Approximate values: calculated results with some random noise added.

With the approximate HSE06 hybrid DFT functional, the transition level above valence band (+2/+1) for a P dopant on a N site adjacent to an In dopant on a Ga site in gallium(III) nitride works out to 0.0 eV.
Going by approximate HSE06 hybrid DFT, the transition level above valence band (+1/0) for F on O's site next to Y on Hf's site in monoclinic HfO2 (P21/c) should be -0.03 eV.
[approximate PBE0] The transition level above valence band (+1/0) for a vacant O site adjacent to a Na dopant on a Mg site in magnesia is about 3.44 eV.
The approximate HSE06 hybrid DFT functional places the transition level above valence band (+3/+2) for a Zn dopant on an Al site adjacent to a La dopant on an Al site in α-aluminium oxide (R-3c) (remark: La_Al–Zn_Al(+3) may not be converged; the host may rearrange around La_Al–Zn_Al(+2); the host may rearrange around La_Al–Zn_Al(+3)) at 0.22 eV.
